Values estimated by a neural network for materials that may not exist (not first-principles results):

According to ML-r²SCAN+rVV10, TbN(100) on top of SrAu₂O₄(110) (remark: this method failed a lab check) has a work of separation W_sep of 2.03 J m⁻².
According to ML-r²SCAN+rVV10, LaSe(100) on top of YOF(0001) (remark: this method failed a lab check) has a work of separation W_sep of 0.46 J m⁻².
According to ML-r²SCAN+rVV10, Ag(110) on top of BaAu₂P₄(001) (remark: this method failed a lab check) has a work of separation W_sep of 1.58 J m⁻².
At the ML-r²SCAN+rVV10 level, Ga₂AsP(100) [zincblende (110)] on top of MgAl₂C₂(0001) (remark: this method failed a lab check) shows a work of separation W_sep of 0.79 J m⁻².
According to ML-r²SCAN+rVV10, Sn(100) on top of BaNbO₃(110) (remark: this method failed a lab check) has a work of separation W_sep of 1.03 J m⁻².
At the ML-r²SCAN+rVV10 level, Pt(100) on top of TbN(100), lattice match 2 (remark: this method failed a lab check) shows a work of separation W_sep of 2.65 J m⁻².
At the ML-r²SCAN+rVV10 level, Cmcm Zr3AlN(021) on P6/mmm AlB2(10-11), fit 2 (remark: this method failed a lab check) shows a work of separation W_sep of 3.29 J m⁻².
According to ML-r²SCAN+rVV10, Fe₃Al₂Si₄(010) on top of LaYO₃(100) (remark: this method failed a lab check) has a work of separation W_sep of 2.00 J m⁻².
At the ML-r²SCAN+rVV10 level, CuGaO₂(011̄2) on top of Y₂BiO₂(101) (remark: this method failed a lab check) shows a work of separation W_sep of 1.15 J m⁻².
At the ML-r²SCAN+rVV10 level, BaSb₂O₆(112̄0) on top of TiSe₂(0001) (remark: this method failed a lab check) shows a work of separation W_sep of 0.28 J m⁻².
According to ML-r²SCAN+rVV10, Pd₄Se(001) on top of BaAg₅(101̄0) (remark: this method failed a lab check) has a work of separation W_sep of 2.76 J m⁻².
According to ML-r²SCAN+rVV10, AuZn(110) on top of NaCl(100), lattice match 2 (remark: this method failed a lab check) has a work of separation W_sep of 0.33 J m⁻².
At the ML-r²SCAN+rVV10 level, Fd-3m Si(100) on P-3m1 La2O2S(01-11) (remark: this method failed a lab check) shows a work of separation W_sep of 1.27 J m⁻².
At the ML-r²SCAN+rVV10 level, Ni₃Sn₄(001) on top of tetragonal BaTiO₃(100) (remark: this method failed a lab check) shows a work of separation W_sep of 1.18 J m⁻².
At the ML-r²SCAN+rVV10 level, Sr₃P₄(100) on top of Te(101̄0) (remark: this method failed a lab check) shows a work of separation W_sep of 0.85 J m⁻².
According to ML-r²SCAN+rVV10, Cmcm ZrSi2(010) on Im-3 IrSb3(110) (remark: this method failed a lab check) has a work of separation W_sep of 2.41 J m⁻².